Calculated results with some random noise added

Zr on the Hf sublattice and substitutional Zr on the Hf site side by side in polar orthorhombic HfO2 was studied in approximate HSE06, where its charge-conserving binding energy for Zr_Hf(-1) + Zr_Hf(0) → Zr_Hf–Zr_Hf(-1) equals 0.3 eV.

Within approximate HSE06, the Ge vacancy and the B_Ge substitutional defect side by side in SiGe, ordered as zinc blende (the real alloy is random) (remark: B_Ge–v_Ge(0) can rearrange into a lower defect; B_Ge–v_Ge(-1) can rearrange into a lower defect) is found to have an energy of the 0/-1 transition above the valence band top of 0.5 eV.

Mg replacing an In atom paired with O replacing a P atom in zinc-blende InP was studied in approximate HSE06, where its binding energy for all-neutral constituents equals 2.16 eV.

F interstitial in Mo (space group Im-3m) (bcc) was studied in approximate r2SCAN, where its kinetic barrier to long-range diffusion (in all three dimensions) equals 0.83 eV.

Within approximate HSE06, an extra, interstitial manganese atom in diamond cubic Si (space group Fd-3m) is found to have a transition level above valence band (+1/0) of 1.02 eV.

The Sr_La-V_Al pair in rhombohedral perovskite LaAlO3 was studied in approximate HSE06 (remark: the host may rearrange around Sr_La–v_Al(0); the host may rearrange around v_Al(+1)), where its energy gain upon Sr_La(-1) + v_Al(+1) → Sr_La–v_Al(0) equals 0.63 eV.

Within approximate HSE06, B substituting for C next to Mg substituting for C in C (space group Fd-3m) is found to have a binding energy (positive if they attract) (between neutral defects) of 3.04 eV.

Within approximate HSE06, a nearest-neighbor pair of scandium substituting for zirconium and a gallium atom occupying a zirconium site in monoclinic ZrO2 (remark: the host may rearrange around Ga_Zr–Sc_Zr(0)) is found to have a neutral binding energy of 1.63 eV.

The nearest-neighbour pair of Cl occupying one O site and a vacancy left by a missing O atom in α-Al2O3 (space group R-3c) was studied in approximate HSE06, where its energy of the +3/+2 transition above the valence band top equals 3.69 eV.

A complex of C substituting for As and a H interstitial in CuAu-I ordered InGaAs2 (space group P-4m2) (an ordered alloy) was studied in approximate HSE06, where its neutral complex dissociation energy equals 2.25 eV.

Within approximate HSE06, the B_Ga-Mn_Ga complex in wurtzite GaN is found to have a binding energy, neutral complex from neutral partners of 0.76 eV.

A nearest-neighbor pair of B substituting for C and an Al atom occupying a Si site in 3C-SiC (space group F-43m) was studied in approximate HSE06, where its location of ε(0/-1) above the valence band edge equals 1.18 eV.

Y at a Zr site next to a vacant O site in zircon-type ZrSiO4 was studied in approximate HSE06, where its E(+1/-1) − E_VBM equals 3.48 eV.

The +1 state of interstitially diffusing P in BAs (space group F-43m) (zinc-blende) was studied in approximate r2SCAN, where its long-range migration barrier (in all three dimensions) equals 0.98 eV.

Within approximate HSE06, a nearest-neighbor pair of yttrium replacing a calcium atom and substitutional yttrium on the calcium sublattice in CaF2 (space group Fm-3m) (remark: the host may rearrange around Y_Ca–Y_Ca(-1); the host may rearrange around Y_Ca(-1)) is found to have a fixed-charge binding energy (q = -1) of 1.12 eV.

Within approximate HSE06, a nearest-neighbor pair of a vacant Mo site and N on the S site in 2H-MoS2 (space group P63/mmc) (remark: N_S–v_Mo(-1) can rearrange into a lower defect; N_S–v_Mo can rearrange into a lower defect) is found to have a CBM-referenced depth of ε(0/-1) of 0.98 eV.

Migration of interstitial F in SnO (space group P4/nmm) (tetragonal, charge -1) was studied in approximate r2SCAN, where its migration energy (within the (0 0 1) plane) equals 0.54 eV.

Within approximate HSE06, the nearest-neighbour configuration of a single Cl atom replacing Se and In at a site normally held by Zn in zinc-blende ZnSe is found to have an association energy for Cl_Se(+1) + In_Zn(+1) + 2 e⁻ → Cl_Se–In_Zn(0) of 0.59 eV.

Within approximate HSE06, the 1NN complex of the Ge-on-In substitution with Zn on the In sublattice in bixbyite In2O3 is found to have a stabilization energy of the pair in Ge_In(+1) + Zn_In(-1) → Ge_In–Zn_In(0) of 0.42 eV.

The nearest-neighbour configuration of interstitial H and an interstitial O atom in hexagonal La2O3 (space group P-3m1) was studied in approximate HSE06, where its binding energy (positive if they attract) (H_i(+1) + O_i(0) → H_i–O_i(+1)) equals -0.31 eV.

Within approximate HSE06, the In_Ga-V_Ga pair in ZB GaAs (remark: In_Ga–v_Ga can rearrange into a lower defect; v_Ga can rearrange into a lower defect) is found to have a pair binding energy at total charge 0 of 0.35 eV.

Within approximate r2SCAN, interstitially diffusing B in the +3 charge state in crystalline InGaZnO4, with Ga and Zn ordered in rows is found to have a rate-limiting migration barrier (along [0 1 0]) of 0.99 eV.

Within approximate HSE06, the nearest-neighbour pair of one F atom in place of a host O atom and a vacancy left by a missing Sr atom in tetragonal SrTiO3 (space group I4/mcm) (remark: sensitive to the host's soft mode; the perfect host can distort, which the reference lacks) is found to have a binding energy with the Fermi level at mid-gap of -0.23 eV.

Within approximate HSE06, substitutional In on the Cd sublattice paired with an In_Cd substitution in zinc-blende CdTe (space group F-43m) is found to have an equilibrium binding energy at mid-gap of -0.51 eV.

A vacancy of O next to a vacancy of Y in bixbyite Y2O3 was studied in approximate HSE06, where its association energy for v_O(+1) + v_Y(-3) → v_O–v_Y(-2) equals 1.55 eV.

B on Ge's site next to N on Ge's site in germanium was studied in approximate HSE06, where its binding energy (positive if they attract) (B_Ge(-1) + N_Ge(-1) + e⁻ → B_Ge–N_Ge(-3)) equals -0.66 eV.

Within approximate HSE06, a single Ga atom replacing Al in the first coordination shell of an interstitial N atom in wurtzite AlN (space group P63mc) is found to have a thermodynamic charge transition level (+3/+2) from the valence band of -0.25 eV.

Within approximate r2SCAN, vacancy-mediated Ti_Cu (V_Cu partner) in Cu (fcc) is found to have a migration barrier (in all three dimensions) of 0.73 eV.

Al on Sn's site next to N on O's site in rutile SnO2 was studied in approximate HSE06 (remark: Al_Sn–N_O(+3) has rearranged away from the named sites), where its binding energy (positive if they attract) (Fermi level at mid-gap) equals 1.3 eV.

The N_B substitutional defect next to one Mg atom in place of a host B atom in bulk hexagonal BN was studied in approximate HSE06 (remark: Mg_B–N_B(-2) has rearranged away from the named sites; some electrons of Mg_B–N_B(-2) may be the host's own; the host may rearrange around Mg_B–N_B(-2)), where its energy of the -1/-2 transition below the conduction band bottom equals 0.16 eV.

Migration of interstitial Li in WSe2 (space group P63/mmc) (bulk 2H, charge +1) was studied in approximate r2SCAN, where its migration enthalpy (within the (0 0 1) plane) equals 0.68 eV.

Within approximate HSE06, F on O's site next to a vacancy of O in HfSiO4 (space group I41/amd) is found to have a binding energy in the neutral charge state of 1.07 eV.